Estimates, from a fitted model

yeah Ru1.2Fe0.8MnGa has an ML-estimated Debye temperature of 360 kelvin
entry: Ge0.273Sn0.641Mn0.086Se0.8S0.2 | ML-estimated formation enthalpy | -0.50 eV/atom
cesium palladium fluoride (CsPdF3) features an ML-estimated T_m of 1107 kelvins.
ML-estimated C11 [the Nd-La compound Nd0.7La0.3] = 55 gigapascals
Re: ML-estimated band gap of RbGdCdTe3
It's 2.06 eV.
TbBrO has an ML-estimated enthalpy of formation ΔH_f of -3.3 eV/atom at room temperature.
The room-temperature ML-estimated incompressibility of niobium gallium sulfide (NbGaS2) comes to 63 gigapascals.
Inset: NaVCuO4; ML-estimated band gap E_g = 1.99 electron volts.